ML estimates for known or invented materials (not first-principles results).

rhombohedral Am3Sr2Sb3O14 (R-3m) was studied in ML-r2SCAN, where its enthalpy of formation equals -2.6 eV atom⁻¹. Within ML-r2SCAN, tetragonal Zr2HoBa2SiP5 (I4/mmm) (remark: 4f levels left out) is found to have an estimated band-gap energy of 0.0 eV.